Surrogate-model predictions

Crystal; Theory; Remark; Work of separation [J/m²]
film of cubic ScPt(110) on B2 SmRh(110); estimated r²SCAN+rVV10; -; 2.54
Pb(001)/Li2CO3(001) stack; estimated r²SCAN+rVV10; this method failed a lab check: a work of adhesion's change between two substrates; 0.34